README: all listed values are machine-learned estimates of what the stated method would give and should not be cited as calculations or measurements. Some random noise has been added.

For the defect binding energy (pair and separate parts all uncharged, positive means bound) of N at a site normally held by Si with substitutional Cr on the Si site as its nearest neighbour in SiGe, ordered as zinc blende (the real alloy is random), estimated HSE06 yields about 1.75 eV.
This section concerns a vacancy decorated with one Sn on adjacent substitutional sites in silicon with a single Cr interstitial attached, whose attachment energy (one extra neutral interstitial joining a neutral cluster, positive if bound) in estimated HSE06 is 2.38 eV.
For a system consisting of a cluster of three Sb and one Ge substituted next to a vacancy in silicon, the estimated HSE06 vacancy-dopant cluster binding energy (amount by which the neutral cluster lies below all its isolated neutral parts) is 5.0 eV.
The neutral complex binding energy obtained with estimated HSE06 for a single Pt interstitial and a single Na atom replacing Ge side by side in SiGe, ordered as zinc blende (the real alloy is random) is 3.0 eV.
Estimated HSE06 neutral-pair binding energy (positive when the pair is more stable than its separate neutral parts) for a pair of adjacent defects in silicon comprising a single Zr atom replacing Si and the B_i defect: about 3.89 eV.
Estimated interstitial binding energy (relative to the existing neutral cluster and a distant neutral interstitial, positive if bound) for the O_i defect added to a vacancy decorated with one S on adjacent substitutional sites in Ge (estimated HSE06): 1.47 eV.
When SiGe, ordered as zinc blende (the real alloy is random) containing the Al_i defect and substitutional Na on the Ge site as nearest neighbours is treated with estimated HSE06, the pair binding energy (neutral charge states, negative if unbound) is 4.49 eV.
Estimated HSE06 predicts the defect-defect binding energy for a defect pair in SiGe, ordered as zinc blende (the real alloy is random) with one S atom in an interstitial position next to a single Re atom replacing Si (remark: all defects neutral) to be 0.91 eV.
Property: binding energy; system: Co substituting for Ge and C at an interstitial site side by side in SiGe, ordered as zinc blende (the real alloy is random) (remark: all defects neutral); estimated HSE06 value: 1.9 eV.
In estimated HSE06, the trap binding energy (last interstitial only, all species neutral, positive if trapped) associated with interstitial Ag attached to the vacancy-centred In3V cluster in germanium is about 2.4 eV.
